Surrogate-model predictions

## SrF₂(110)/ZnSnP₂(101)
ML-predicted r²SCAN+rVV10 results
work of separation: 0.54 J m-2

## MoN(10-11)/Ir₂Si(001)
ML-predicted r²SCAN+rVV10 results
work of separation: 3.35 J m-2